Machine-learning estimates, not calculations

When Hf(0001) (P63/mmc) grown on Hf3AlN(001) (Cmcm) is calculated with ML-r²SCAN+rVV10, the work of separation is 4.04 J/m².
We ran ML-r²SCAN+rVV10 on P4/mmm BaNb4O6(001) on P6222 NbGe2(10-10) and found that its work of separation is 1.72 J/m².
When ScNi2(110) (Fd-3m) grown on SrSn(111) (Cmcm) is calculated with ML-r²SCAN+rVV10, the work of separation is 2.21 J/m².
We ran ML-r²SCAN+rVV10 on MgAg(110) (Pm-3m) grown on TiW(110) (Fd-3m) [bcc (110)] and found that its work of separation is 3.17 J/m².
We ran ML-r²SCAN+rVV10 on Os(0001) (P63/mmc) grown on ScPd3(111) (Pm-3m) and found that its work of separation is 4.73 J/m².
We ran ML-r²SCAN+rVV10 on SrNb4O6(001) (P4/mmm) grown on TbAs(100) (Fm-3m) and found that its work of separation is 1.68 J/m².
When P63/mmc La(0001) on I4/mmm HfH2(101) is calculated with ML-r²SCAN+rVV10, the work of separation is 1.92 J/m².
We ran ML-r²SCAN+rVV10 on W2B(211) (I4/mcm) grown on NiS(11-20) (R3m) and found that its work of separation is 3.26 J/m².